These calculated values have been blurred a little, so none is exact.

Within the approximate DFT-r2SCAN approximation, the segregation energy (from the interior of Si) for Cl in an interfacial interstitial site of the Si$_{0.75}$Ge$_{0.25}$/Si(001) heterostructure (0.84·10¹⁴ at./cm²) (remark: the alloy is an ordered stand-in) takes the value about -0.01 eV.
System: Mo solute in Au at 900 K; functional: approximate DFT-r2SCAN; free energy of segregation to grain boundaries: about -0.16 eV.
Note on diffusion of gallium-site hafnium via gallium vacancies in Ga1 P1 (doubly negative): top of the highest hop in which the guest moves with approximate DFT-r2SCAN is 0.11 eV.
Entry for Fm-3m HoAs(100) on Pnma TaVO5(100) (remark: this method failed a lab check: work of separation): approximate r²SCAN+rVV10 work of separation = about 0.03 J/m².
For the electron barrier from the lower sheet into the upper of 1L-W$_{0.75}$Mo$_{0.25}$Te$_{2}$/1L-MoSTe, approximate r²SCAN+rVV10 with HSE06 band edges yields about -0.3 eV.
For the shift of the band offsets (AlAs less GaAs) for interstitial Cl at the AlAs/GaAs(001) interface (1.56·10¹⁴ at./cm²), the approximate DFT-HSE06 value is 0.1 eV.
For the vacancy–tin complex ($\mathrm{v_{Si}}$–$\mathrm{Sn_{Si}}$) in quartz (SiO$_{2}$) (P3$_{2}$21, no. 154) (remark: Sn_Si–v_Si(-4) may not be converged; Sn_Si–v_Si can rearrange into a lower defect), approximate DFT-HSE06 gives the metastable transition level below conduction band (-3/-4) as 2.0 eV.
The approximate r²SCAN+rVV10 result for the work of separation of P63/mmc Nb2AlC(0001) on Pmc21 AlGaN2(100) [wurtzite (11-20)] (remark: this method failed a lab check: work of separation) is about 3.85 J/m².
